# Learned estimates of DFT results for materials that may not exist (not calculations)

[ML-DFT (r2SCAN)] Y2BrCl5 in Pm: formation energy from the elements = -2.56 eV/atom
[ML-DFT (r2SCAN)] Ag4Ba3RhSn5 in No. 25: formation energy from the elements = -0.45 eV/atom
[ML-DFT (r2SCAN)] BaMg11 in I41/amd: formation energy from the elements = -0.05 eV/atom
[ML-r2SCANh] F6KSe in No. 148: formation energy from the elements = -2.05 eV/atom
[ML-r2SCAN+rVV10] AsC3F8N3 in No. 15: formation energy from the elements = -1.36 eV/atom
[ML-DFT (r2SCAN)] Ce3Zr9C8N4 in Cmmm: formation energy from the elements = -1.21 eV/atom
[ML-r2SCAN+rVV10] Sc3Hf2Ge3 in I4/m: formation energy from the elements = -0.79 eV/atom
[ML-DFT (r2SCAN)] K3LiF6 in Ia-3: formation energy from the elements = -2.52 eV/atom